Predictions of a model fitted to DFT (not first-principles results)

With ML-r2SCAN, we obtain for monoclinic CsEuGe2O6 in C2/c, No. 15 a distance to the next valence band of its spin of 0.001 eV.